Machine-learning estimates, not calculations

formula & symmetry & case & functional & result \\
\hline
CdTe & F$\bar{4}$3m, cubic & V$_{\mathrm{Te}}$-mediated Se$_{\mathrm{Te}}$ diffusion, zinc-blende, neutral charge state & ML-hybrid DFT (HSE06) & migration barrier 1.69 eV \\
zinc-blende GaAs & F-43m & S on As's site next to interstitial Li & ML-estimated hybrid DFT (HSE06) & pair binding energy for S$_{\mathrm{As}}^{+}$ + Li$_{\mathrm{i}}^{+}$ ⇌ (S$_{\mathrm{As}}$-Li$_{\mathrm{i}}$)$^{2+}$ (energy released on pairing) -0.44 eV \\